Estimates, from a fitted model

Columns: ML-estimated characteristic Debye temperature [K]; ML-estimated formation enthalpy [eV/atom]; ML-estimated highest phonon frequency [cm-1]
Ca₀.₁₆Sm₀.₈₄Pd₃P 246, -0.98, 323
Co₁₉Cr₁₉B₉Fe₁₉Ni₃₄ [Fm-3m, #225] 455, -0.13, 439
Al₃ZrSc₂Rh₂Pt 324, -1.01, 366
Ti₈Ga₃C₄ 625, -0.81, 663
Cr₁.₉₁Fe₀.₀₉GeC 489, -0.14, 618
H5Rh3N13 392, 0.33, 3025
Ca₃Fe₂O₆ 474, -2.61, 673
Y₂Hf 226, -0.05, 140
NaPr₂Co₂ 166, -0.02, 252
NaGe₂As₂ 245, -0.25, 282
CoRh₂ 451, 0.02, 235
BiAg₃ 158, 0.03, 133
Ti₂.₃₈Ni₂Sn₀.₆₂ 361, -0.45, 301
V0.98Re0.02 388, -0.05, 273
SrAu₄P₁₂ 287, -0.27, 496
LaGe₃Cd₃P₇ 314, -0.36, 393